Surrogate-model predictions

Formula & Functional & Remark & Result \\
\hline
CoB(001)/AgCu$_{2}$PS$_{4}$(010) & ML-predicted r2SCAN+rVV10 & this method failed a lab check: work of separation & work per unit area to separate the interface into two free surfaces 1.82 J m⁻² \\
LaPt$_{2}$(100)/CuAu(101) & ML-predicted r2SCAN+rVV10 & - & work per unit area to separate the interface into two free surfaces 2.54 J m⁻² \\
Li(111)/Ag(100) & ML-predicted r2SCAN+rVV10 & - & work per unit area to separate the interface into two free surfaces 1.86 J m⁻² \\
ErSb(100)/CuAu(110) & ML-predicted r2SCAN+rVV10 & - & work per unit area to separate the interface into two free surfaces 1.8 J m⁻² \\
P4/nmm PrOCl(001) on Pbca PdSe2(001) & ML-predicted r2SCAN+rVV10 & - & work per unit area to separate the interface into two free surfaces 0.42 J m⁻² \\
PrMg$_{2}$(110)/CuAl$_{2}$(211) & ML-predicted r2SCAN+rVV10 & - & work per unit area to separate the interface into two free surfaces 2.42 J m⁻² \\
Pm(0001)/hexagonal BN(0001) & ML-predicted r2SCAN+rVV10 & this method failed a lab check: work of separation & work per unit area to separate the interface into two free surfaces 0.38 J m⁻² \\
Na$_{3}$OCl(110)/LiI(100) & ML-predicted r2SCAN+rVV10 & - & work per unit area to separate the interface into two free surfaces 0.3 J m⁻² \\
RuAl(100)/CdO(100) & ML-predicted r2SCAN+rVV10 & this method failed a lab check: work of separation & work per unit area to separate the interface into two free surfaces 2.12 J m⁻² \\
Fe$_{3}$O$_{4}$(110)/BAs(110) & ML-predicted r2SCAN+rVV10 & this method failed a lab check: work of separation & work per unit area to separate the interface into two free surfaces 1.4 J m⁻² \\
Ti$_{2}$O(01$\bar{1}$1)/ZrNi$_{3}$(10$\bar{1}$0) & ML-predicted r2SCAN+rVV10 & - & work per unit area to separate the interface into two free surfaces 4.01 J m⁻² \\
Mo(110)/CuAl$_{2}$(110) & ML-predicted r2SCAN+rVV10 & - & work per unit area to separate the interface into two free surfaces 4.04 J m⁻² \\
LaPt$_{2}$(110)/AuZn(100) & ML-predicted r2SCAN+rVV10 & - & work per unit area to separate the interface into two free surfaces 2.83 J m⁻² \\
P63/mmc Ho(10-11) on Ibam Ba2ZnAs2(010) & ML-predicted r2SCAN+rVV10 & this method failed a lab check: work of separation & work per unit area to separate the interface into two free surfaces 1.14 J m⁻² \\
Pm-3m YbHg(111) on F-43m CdSe(110) & ML-predicted r2SCAN+rVV10 & this method failed a lab check: work of separation & work per unit area to separate the interface into two free surfaces 1.37 J m⁻² \\
AgMg(110) on a CaTiO$_{3}$(001) substrate & ML-predicted r2SCAN+rVV10 & this method failed a lab check: a work of adhesion's change between two substrates & reversible work per unit area to separate the interface into two free surfaces 1.09 J m⁻² \\